Estimates from a network trained on simulations for known or invented materials

At the ML-DFT (r2SCAN) level, MnRhZn6 in No. 225 shows an interband ε2 at 1.5 eV of 23.5.

According to ML-r²SCAN+rVV10, SrBaY2Se4 in P2/m (remark: probably metallic, and in good metals electrons carry most of the heat) has a κL,min of 0.597 W m-1 K-1.